Estimated by a model fitted to DFT

## wurtzite zinc oxide, V_{Zn}–Fᵢ complex
surrogate HSE06 results
binding energy ((V_{Zn}-Fᵢ)³⁻ from V_{Zn}²⁻ + Fᵢ⁻, energy cost of separating the pair): -0.49 eV

## monoclinic zirconia (P2₁/c), K_{Zr}–V_{Zr} complex
ML-HSE06 results
remark: shallow levels aren't counted
ε(3-/5-) − E_v: 2.47 eV

## β-gallium oxide (C2/m), Ca_{Ga}–La_{Ga} complex
ML-predicted HSE06 results
remark: shallow levels aren't counted
ε(+/0) − E_v: 0.59 eV

## zinc-blende silicon carbide, Ge_{Si}–Kᵢ complex
estimated HSE06 results
binding energy (Fermi level in the middle of the gap, energy cost of separating the pair): 0.06 eV

## BAs (F-43m), Zr migration by the interstitial mechanism, zinc-blende, charge 0
surrogate r²SCAN results
migration barrier: 2.7 eV

## rock-salt magnesium oxide, Lu_{Mg}–Zr_{Mg} complex
ML-predicted HSE06 results
remark: shallow levels aren't counted
ε(2+/+) − E_v: 4.88 eV

## corundum (alumina), Feᵢ–Oᵢ complex
ML-predicted HSE06 results
binding energy ((Feᵢ-Oᵢ)²⁻ from Feᵢ⁰ + Oᵢ²⁻, energy cost of separating the pair): 0.59 eV

## monoclinic hafnium oxide, Al_{Hf}–Be_{Hf} complex
estimated HSE06 results
remark: shallow levels aren't counted
ε(0/-) − E_v: 1.17 eV

## HZO (Pc), Lu_{Zr}–S_{O} complex, ordered alloy
ML-HSE06 results
remark: shallow levels aren't counted
E_c − ε(3+/+): 3.86 eV

## ZrSiO4 (I41/amd), Be on Zr's site next to Mo on Si's site
surrogate HSE06 results
remark: shallow levels aren't counted
E_c − ε(2-/3-): 0.17 eV

## boron nitride (F-43m), platinum interstitial migration, zinc-blende, q=0
ML-HSE06 results
migration barrier: 1.76 eV

## C (Fd-3m), N on C's site next to O on C's site
surrogate HSE06 results
binding energy ((N_{C}-O_{C})⁺ from N_{C}⁺ + O_{C}⁰, energy cost of separating the pair): 2.51 eV

## zinc-blende indium phosphide, F_{P}–Se_{P} complex
ML-HSE06 results
binding energy (neutral pair from neutral constituents, energy cost of separating the pair): 0.48 eV

## ZB gallium arsenide, F_{As}–Si_{As} complex
ML-estimated HSE06 results
binding energy (Fermi level at the conduction band minimum, energy cost of separating the pair): 0.13 eV

## zinc-blende SiGe, C_{Ge}–Na_{Si} complex, ordered alloy
ML-predicted HSE06 results
binding energy (Fermi level in the middle of the gap, energy cost of separating the pair): 1.21 eV

## cuprous oxide (Pn-3m), Ca_{Cu}–Nb_{Cu} complex
ML-estimated HSE06 results
binding energy (Fermi level at the conduction band minimum, energy cost of separating the pair): 0.48 eV

## alpha-quartz germanium dioxide, S_{O}–Sn_{Ge} complex
ML-estimated HSE06 results
remark: shallow levels aren't counted
ε(4+/3+) − E_v: 0.41 eV

## wurtzite GaN (P63mc), O on N's site next to interstitial Li
ML-predicted HSE06 results
binding energy (neutral pair from neutral constituents, energy cost of separating the pair): -0.33 eV

## cubic calcium fluoride, B_{Ca}–Naᵢ complex
estimated HSE06 results
binding energy (neutral pair from neutral constituents, energy cost of separating the pair): 3.01 eV

## sinoite (disilicon dinitride oxide), F_{N}–Clᵢ complex
ML-HSE06 results
binding energy ((F_{N}-Clᵢ)⁺ from F_{N}²⁺ + Clᵢ⁻, energy cost of separating the pair): 4.36 eV

## 2H-molybdenum disulfide, Si_{Mo}–Coᵢ complex
ML-estimated HSE06 results
remark: shallow levels aren't counted
ε(0/-) − E_v: 0.29 eV

## Si (Fd-3m), Sn migration by the vacancy mechanism, diamond-cubic, on Si's site, paired with a vacancy of Si, charge +1
ML-predicted r²SCAN results
migration barrier: 1.72 eV

## IGZO (P2/m), I_{O}–Beᵢ complex, ordered alloy
surrogate HSE06 results
remark: shallow levels aren't counted
ε(3+/+) − E_v: 2.87 eV

## alpha-tin monoxide, C_{Sn}–V_{Sn} complex
estimated HSE06 results
binding energy ((C_{Sn}-V_{Sn})⁰ from C_{Sn}²⁺ + V_{Sn}²⁻, energy cost of separating the pair): 1.54 eV